A fitted model's guesses for possibly hypothetical materials:

RaAu$_{2}$F$_{12}$ in C2/c was studied in ML-DFT-HSE06, where its predicted energy band gap equals 4.21 eV.